These calculated values have been blurred a little, so none is exact.

For Mg migration by the vacancy mechanism in Au (Fm-3m, fcc, on Au's site, paired with a vacancy of Au), the activation energy of diffusion at the approximate r2SCAN level of theory is about 0.94 eV.
The approximate HSE06 data give the (2+/-) transition level below the conduction band for the C–Li complex (C_N–Li_Al) in AlN (remark: C_N–Li_Al(+2) has rearranged away from the named sites; C_N–Li_Al can rearrange into a lower defect) as 3.74 eV.
Approximate r2SCAN work of separation with slabs frozen at the interface geometry for CuSr on top of amorphous SiO₂ (remark: a learned potential made the glass): 1.96 J/m2.
Question: For the Ga–Na complex (Ga_Cd–Na_Cd) in CdTe, what is the complex binding energy for neutral pair from neutral constituents (positive means attraction) in approximate HSE06? Answer: 1.62 eV.
The predicted (+/-) transition level above the valence band for As on Si's site next to Sn on Si's site in alpha-quartz SiO2 (P3221) (remark: the host may rearrange around As_Si–Sn_Si(-1)), using approximate PBE0, is about 4.34 eV.
